Estimates, from a fitted model

# ML-estimated minimum direct gap [electron volts]; ML-estimated melting point [K]; ML-estimated formation enthalpy [eV/atom]; ML-estimated highest Γ-point phonon frequency [cm⁻¹]; ML-estimated Young modulus [GPa]
EuErCoO3 = 1.50 1898 -2.9 505 153
BaFeSe2 = 1.02 1511 -1.3 256 50
Ta0.5Hf0.5N0.38O1.62 = 3.12 2277 -3.0 858 264
Na4Zr2Si3S12 = 2.95 1182 -1.3 572 38.5
Tb3Hf3N7 = 1.89 2710 -1.9 669 292
Si0.94Sn0.06 = 1.60 1410 -0.02 520 137
KCdAsS4 = 3.10 859 -0.67 423 27.0